Mg₅HgO₆ (magnesium mercury oxide) (C2/m, no. 12) by ML-r2SCAN → electronic permittivity by r2SCAN 3.79
LaLu₈O₃₂Y₇ (Cm, no. 8) by ML-r2SCAN → electronic permittivity 3.91
CaGe₂Se₃Te₄Zn₄ (P3m1, no. 156) by ML-r2SCAN → electronic permittivity by r2SCAN 10.7
LaSbO₄ (lanthanum orthoantimonate) (Pna2₁, no. 33) by ML-HSEsol → electronic permittivity 3.85
Hf₃Zn₂HgS₉ (hafnium zinc mercury sulfide) (P2₁, no. 4) by ML-r2SCAN → electronic permittivity 6.97
Mg4Se3O (Ia-3d) by ML-r2SCAN and r2SCAN+rVV10 → electronic permittivity 5.44
As₄Mo₂O₂₃Ti₄ (P-1, no. 2) by ML-HSE06 → electronic permittivity 3.87
Bi₄Mn₃O₁₂Sc (R3, no. 146) by ML-r2SCAN+U and HSE06 → electronic permittivity 6.52
Ag₃O₈Sb₂Sc (C2/m, no. 12) by ML-HSE06 → electronic permittivity 4.03
ZrSn(NO3)2 (R-3) by ML-r2SCANh → electronic permittivity 3.80
InAl₇N₈ (indium aluminum nitride) (Cm, no. 8) by ML-r2SCAN → electronic permittivity by r2SCAN 4.46
ScAgTe₂ (scandium silver telluride) (P-42₁m, no. 113) by ML-HSE06 → electronic permittivity 11.3